These calculated values have been blurred a little, so none is exact.

The short answer is that the approximate DFT-HSE06 transition level below conduction band (-3/-4) for the Sr_La-Vac_La associate in rhombohedral AlLaO3 is about 4.4 eV.
For reference, the approximate DFT-HSE06 transition level below conduction band (+1/-1) for Si_B in c-BN is 0.07 eV.
Our approximate DFT-HSE06 estimate of the transition level below conduction band (-1/-2) for the Mg_Al-N_O associate in α-Al2O3 (R-3c, no. 167) (remark: Mg_Al–N_O(-2) is lower with its parts further apart) is about 4.22 eV.
Next is the Zn_Si-Zn_Si associate in Si, where approximate DFT-HSE06 puts the transition level below conduction band (+1/0) at about 1.38 eV.
For a system consisting of the Mg_Zr-Nb_Zr associate in baddeleyite (O2Zr), the approximate DFT-HSE06 transition level below conduction band (-2/-3) is about 0.8 eV.
The approximate DFT-HSE06 prediction for the transition level below conduction band (+1/-1) of Mg on C's site next to interstitial C in C (Fd-3m) (remark: Mg_C–C_i(+1) has rearranged away from the named sites) is 1.81 eV.
Based on approximate DFT-HSE06, the transition level below conduction band (0/-1) for C on N's site next to Hf on Si's site in beta-Si3N4 (P63/m) is estimated at about 3.8 eV.
